# ML estimates for known or invented materials (not simulated directly)

- Na(110) in contact with TiO2(001) (brookite type): ML-r2SCAN+rVV10 with HSE06 band edges n-SBH 0.17 eV
- monoclinic Zr4BN2 (space group C2/m): ML-r2SCAN+rVV10 incompressibility 187 GPa
- Mg8Ga16OPo15Se16 (space group P1): ML-HSEsol predicted band gap E_g 1.31 eV
- orthorhombic Ca2PtO4 (space group Cmc21), Ca_Pt + Pt_Ca antisite pair, charge: 0: ML-r²SCAN defect formation energy E_form of a closely spaced antisite pair 2.69 eV
- amorphous SiO2/HfO2 with an oxide layer of 50% Li and 50% Mo: ML-r²SCAN (remark: a learned potential made the glass; this method failed a lab check; the HfO2 is largely crystalline) ΔV_T -0.761 V
- (110)-oriented tetragonal Ru2Ta3O10 surface (space group P42/mnm): ML-r²SCAN surface energy γ 1.33 J/m²
- orthorhombic RbBiF4 (space group Cmcm): ML-r²SCAN total (electronic + ionic) dielectric constant 12.5
- (112)-oriented orthorhombic Ta6Fe5Rh surface (space group Immm): ML-r²SCAN vacuum work function 4.42 eV
- orthorhombic ErScCuGe4O12 (space group Aem2): ML-r2SCAN+U and r2SCAN+U+rVV10 optical dielectric constant 3.40
- Pm-3n V3Sb(110) on C2/m TaAs2(20-1): ML-r2SCAN+rVV10 (remark: this method failed a lab check) work of separation (WoS) 4.32 J/m²
- orthorhombic BaAu2P4 (space group Fddd): ML-r²SCAN incompressibility 48.7 GPa
- Sr2FeMoO6 (space group P21/c), (010) surface: ML-r2SCAN+U surface energy γ 1.02 J/m²